{"compound": "CoAl on ZnTe(110)", "method": "ML-r2SCAN", "specific interfacial energy [J m-2]": 1.41}
{"compound": "InGaAs2(001)–ZrB12 interface", "method": "ML-r2SCAN", "specific interfacial energy [J m-2]": 1.53}
{"compound": "β-Ga2O3(001)–PdSb2 interface", "method": "ML-r2SCAN", "specific interfacial energy [J m-2]": 1.59}
{"compound": "H-terminated diamond(100)–VRh interface", "method": "ML-r2SCAN", "specific interfacial energy [J m-2]": 2.42}